Estimated by a model fitted to DFT

[ML-HSE06] β-Ga2O3, Cl at an O site paired with an extra, interstitial Ni atom: reaction energy gain for Cl_O(+1) + Ni_i(+1) → Cl_O–Ni_i(+2) = -0.47 eV
[ML-HSE06] monoclinic HfO2, Ba at a Hf site paired with an O interstitial (remark: shallow levels aren't counted): ε(+1/0) referenced to the valence band edge = 0.84 eV
[ML-estimated HSE06] ZB InP, Ta_In substitutional defect with Mo on the In sublattice as its nearest neighbour: binding energy (positive if they attract) (between neutral defects) = 0.47 eV
[estimated HSE06] germanium, Ga on the Ge sublattice next to Mg substituting for Ge (remark: shallow levels aren't counted): CBM-referenced depth of ε(-2/-3) = 0.19 eV
[estimated r2SCAN] SiC [P63mc], N interstitial with charge +3, 4H: migration barrier = 1.8 eV
[ML-predicted r2SCAN] Al2O3 [R-3c], Zr migration by the interstitial mechanism, corundum, charge 0: kinetic barrier to long-range diffusion = 2.31 eV
[surrogate HSE06] fluorite CaF2, O atom occupying a F site paired with substitutional P on the Ca sublattice (remark: shallow levels aren't counted): thermodynamic 0/-2 level above the valence band = 7.03 eV
[ML-predicted r2SCAN] TiN [Fm-3m], S_Ti-V_Ti pair, rock-salt: kinetic barrier to long-range diffusion = 4.01 eV
[ML-estimated HSE06] quartz (SiO2) [P3221], complex of a niobium atom occupying a silicon site and tin replacing a silicon atom (remark: shallow levels aren't counted): ε(+1/0) − E_V = 4.39 eV
[estimated HSE06] β-Si3N4, one Ti atom in place of a host Si atom adjacent to In substituting for Si: fixed-charge binding energy for In_Si(-1) + Ti_Si(0) → In_Si–Ti_Si(-1) = 0.03 eV
[ML-r2SCAN] Ti, I_Ti with a neighbouring V_Ti, hcp: kinetic barrier to long-range diffusion = 0.88 eV
[estimated HSE06] diamond cubic Si [Fd-3m], complex of As substituting for Si and an extra, interstitial Li atom: equilibrium binding energy at mid-gap = -0.47 eV
[ML-HSE06] 2H-MoS2, nearest-neighbor pair of a Ni atom at an interstitial site and S in place of one Mo atom: binding energy with pair and constituents neutral = 0.97 eV
[estimated HSE06] zinc-blende BN, As_B-Hf_B pair (remark: shallow levels aren't counted): +3/+1 thermodynamic level below the CBM = 3.03 eV
[ML-estimated r2SCAN] ZnS, As_S + V_S complex [+3], zinc-blende: migration barrier = 1.68 eV
[surrogate HSE06] cubic Sc2O3 [Ia-3], Ti substituting for Sc directly beside Ti substituting for Sc: reaction energy gain for Ti_Sc(0) + Ti_Sc(0) → Ti_Sc–Ti_Sc(0) = 0.22 eV
[ML-predicted HSE06] quartz-type GeO2, first-neighbour pair formed by Y on the Ge sublattice and an extra Cu atom between lattice sites: neutral complex dissociation energy = 4.63 eV
[surrogate HSE06] diamond, interstitial K atom and the Ni interstitial side by side: pair binding energy at total charge 0 = 1.83 eV
[ML-HSE06] bixbyite Y2O3, Li on Y's site next to a vacancy of O (remark: shallow levels aren't counted): energy of the 0/-1 transition above the valence band top = 4.02 eV
[estimated DFT (r2SCAN)] ordered zinc-blende SiGe [F-43m], vanadium hopping between interstitial positions, q=+3: migration barrier = 1.3 eV
[surrogate HSE06] wurtzite GaN, complex of Ga at an interstitial site and the Cu_Ga substitutional defect at nearest-neighbour separation (remark: shallow levels aren't counted): +2/+1 level relative to the VBM = 0.06 eV
[ML-estimated HSE06] zinc-blende GaP, substitutional N on the P sublattice diffusing with a P vacancy in the +1 charge state: long-range migration barrier = 2.85 eV
[surrogate HSE06] w-AlN, La substituting for Al in the first coordination shell of Sc at a site normally held by Al (remark: shallow levels aren't counted): thermodynamic charge transition level (+1/0) from the valence band = 0.58 eV
[estimated HSE06] crystalline InGaZnO4, with Ga and Zn ordered in rows, substitutional P on the O site and one Al atom in place of a host Zn atom on neighbouring sites: Fermi-level-dependent binding energy at the conduction band's bottom = 0.57 eV
[ML-estimated HSE06] rhombohedral LaAlO3, nearest-neighbour configuration of Fe at a site normally held by Al and Si occupying one La site (remark: shallow levels aren't counted): E(0/-2) − E_VBM = 4.69 eV
[ML-HSE06] HfZrO4 [Pc], La at a Zr site paired with a vacancy on the Hf site, an ordered alloy: binding energy for E_F pinned at the conduction band's bottom = -0.1 eV
[ML-estimated HSE06] sinoite (Si2N2O), Hf_Si-I_O complex: fixed-charge binding energy (q = +2) = 0.97 eV
[ML-estimated HSE06] In0.5Ga0.5As, with In and Ga in alternate (001) planes (the real alloy is mostly random), P atom occupying a Ga site beside Ba substituting for Ga: binding energy (positive if they attract) (between neutral defects) = 1.09 eV
[estimated r2SCAN meta-GGA] SnO₂ [P4₂/mnm, #136], vanadium hopping between interstitial positions, rutile, +1 charge state: migration barrier = 0.9 eV
[estimated HSE06] ZnTe, 0 state of substitutional Hf on the Zn sublattice diffusing with a Zn vacancy, zinc-blende: energy barrier for diffusion (excluding formation) = 1.45 eV
[ML-predicted r2SCAN] zinc-blende BAs, Ni_B-V_B pair in the 0 charge state: migration barrier = 3.39 eV
[estimated r2SCAN] CdTe [F-43m], Ti in interstitial configuration carrying total charge +1, zinc-blende: long-range migration barrier = 1.07 eV